All results below come from a machine-learned surrogate that estimates what the named method would give; none is a calculation or measurement. Some random noise has been added.

Here the best-site segregation energy for indium on a host lattice site sitting between the NiGe film and the Si (100) surface (remark: an idealized interface) is given by estimated DFT (r2SCAN) as about -1.51 eV.
Here the segregation energy (negative when the best interface site is more stable than a site inside the semiconductor) for chromium at an interstitial site at the interface of Ge (111) with an overlayer of NiSi (remark: an idealized interface) is given by estimated DFT (r2SCAN) as -3.1 eV.
In the case of the Cr_i defect at the interface of Er<sub>3</sub>Si<sub>5</sub> (AlB2 type with ordered vacancies) on Ge (110) (remark: an idealized interface), the interfacial dopant segregation energy from estimated DFT (r2SCAN) is -2.82 eV.
Going by estimated DFT (r2SCAN), the segregation energy (final minus initial energy as the dopant leaves the semiconductor interior for the best interface site) for the Ga_Ge substitutional defect at the interface between HfSn and Ge (100) (remark: an idealized interface) should be about -0.8 eV.
What does estimated DFT (r2SCAN) give for the energy of segregation (dopant at the optimal interface site minus dopant in the semiconductor) of beryllium on a host lattice site at the interface of RhSi on Si (110) (remark: an idealized interface)? -2.22 eV.
For the FeB<sub>4</sub>/Si (110) heterointerface hosting the C_i defect (remark: an idealized interface), the estimated DFT (r2SCAN) solute segregation energy (energy with the dopant at its preferred interface site less that with it in the semiconductor) is -1.2 eV.
With the estimated DFT (r2SCAN) functional, the best-site segregation energy (interface minus semiconductor interior) for one manganese atom in an interstitial position sitting between the Tm<sub>0.7</sub>Al<sub>0.3</sub>O<sub>0.91</sub>N<sub>0.39</sub> film and the SiGe<sub>3</sub> (001) surface (remark: an idealized interface; a learned potential made the glass) works out to about -2.1 eV.
Checked the estimated DFT (r2SCAN) bulk-to-interface segregation energy for an interstitial tantalum atom sitting between the TiIr film and the Si (100) surface (remark: an idealized interface) and got -2.2 eV.
If you need the interface segregation energy (referenced to the dopant inside the semiconductor, negative if the best interface site attracts it) for silicon occupying one Ge site where In meets Ge (100) (remark: an idealized interface), estimated DFT (r2SCAN) gives -0.2 eV.
The bulk-to-interface transfer energy (dopant energy at the best interface site minus that in the semiconductor) that estimated DFT (r2SCAN) assigns to an interface between Pt<sub>3</sub>Ga (relaxed from COD 1523390) and Si (100) containing substitutional aluminum (remark: an idealized interface) is -1.8 eV.
Within the estimated DFT (r2SCAN) approximation, the bulk-to-interface transfer energy (dopant energy at the best interface site minus that in the semiconductor) for a substitutional indium atom at an interface site in the Ca<sub>2</sub>N/Si (111) stack (remark: an idealized interface) takes the value -0.9 eV.
With the estimated DFT (r2SCAN) functional, the segregation energy (energy change on moving the dopant from inside the semiconductor to its most stable interface site) for a single palladium interstitial at an interface site in the CaGe (CrB type)/SiGe (100) stack (remark: an idealized interface) works out to about -1.1 eV.
For the CoSi/Ge (111) heterointerface hosting one arsenic atom in place of a host Ge atom (remark: an idealized interface), the estimated DFT (r2SCAN) minimum segregation energy (interface minus semiconductor interior, at the most favourable site) is -0.57 eV.
Applied to nickel at an interstitial site at the interface of SiN<sub>0.52</sub>O<sub>1.22</sub> on SiGe (100) (remark: an idealized interface; a learned potential made the glass), estimated DFT (r2SCAN) gives the best-site segregation energy (interface minus semiconductor interior) as -0.4 eV.
Result for one nitrogen atom in place of a host Si atom at the interface between alpha-FeSi<sub>2</sub> (tetragonal) and Si (100) (remark: an idealized interface), estimated DFT (r2SCAN) level, segregation energy: about -1.0 eV.
